Neural-network predictions for materials that may not exist

ML-r²SCAN shifted to the HSE06 gap predicts that K2ClF8 in C2/m has a birefringence at 589 nm of 0.43.

ML-r²SCAN shifted to the HSE06 gap predicts that Cr<sub>11</sub>Rb<sub>3</sub>O<sub>18</sub> in No. 12 has a birefringence at 589 nm of 0.100.

ML-r²SCAN+rVV10 shifted to the HSE06 gap gives TaAg<sub>3</sub>SeS<sub>3</sub> in No. 1 a birefringence at 589 nm of 0.050.

ML-r²SCAN+U shifted to the HSE06 gap predicts that ZrS<sub>2</sub>O<sub>6</sub> in No. 14 has a birefringence at 589 nm of 0.103.

ML-r²SCAN+U shifted to the HSE06 gap predicts that Mo<sub>2</sub>GaZnO<sub>7</sub> in No. 91 has a birefringence at 589 nm of 0.26.

ML-r²SCAN+rVV10 shifted to the HSE06 gap gives ReSb<sub>5</sub>O<sub>28</sub>S<sub>4</sub> in No. 2 a birefringence at 589 nm of 0.060.

ML-r²SCAN+rVV10 shifted to the HSE06 gap gives In<sub>24</sub>H<sub>32</sub>FeN<sub>8</sub>O<sub>4</sub> in No. 2 a birefringence at 589 nm of 0.29.

ML-r²SCAN shifted to the HSE06 gap predicts that PbTa<sub>6</sub>Sr<sub>2</sub>Cs<sub>4</sub>I<sub>24</sub> in No. 143 has a birefringence at 589 nm of 0.077.

ML-r²SCAN shifted to the HSE06 gap + SOC gives InScCl<sub>6</sub> in No. 5 a birefringence at 589 nm of 0.048.

ML-r²SCAN+rVV10 shifted to the HSE06 gap gives TcFr<sub>2</sub>Br<sub>2</sub>Cl<sub>4</sub> in No. 12 a birefringence at 589 nm of 0.108.

ML-r²SCAN+rVV10 shifted to the HSE06 gap predicts that Tl<sub>14</sub>Mg<sub>4</sub>Te<sub>3</sub>S<sub>22</sub> in No. 44 has a birefringence at 589 nm of 0.30.

ML-r²SCAN+rVV10 shifted to the HSE06 gap gives AgS<sub>2</sub>O<sub>5</sub> in No. 15 a birefringence at 589 nm of 1.04.

ML-r²SCAN+rVV10 shifted to the HSE06 gap predicts that YTlTe<sub>2</sub> in No. 166 has a birefringence at 589 nm of 0.112.

ML-r²SCAN shifted to the HSE06 gap gives Ag3TeS3Br in R3m a birefringence at 589 nm of 0.38.

ML-r²SCAN+U shifted to the HSE06 gap predicts that TiScPaO6 in P312 has a birefringence at 589 nm of 0.059.

ML-r²SCAN shifted to the HSE06 gap predicts that In2TeS2 in I41md has a birefringence at 589 nm of 0.042.